{"formula": "Cs6KCa2SnAs5", "sg": "Cmc21", "case": "temperature: 300", "xc": "ML-r2SCAN+rVV10", "directionally averaged lattice thermal conductivity κ_l at 300 K for a monoisotopic composition (Peierls–Boltzmann equation, r2SCAN) [W/(m·K)]": 0.4}